At the ML-HSE06 level, the (010) surface of ScNiO3 (P21/c) (from the bulk band edges) shows a valence band maximum below the vacuum level of 6.73 eV.
According to ML-r2SCAN, GaPd₃Rh₄ (I4/mmm, No. 139) has a ΔE_f of -0.13 eV per atom.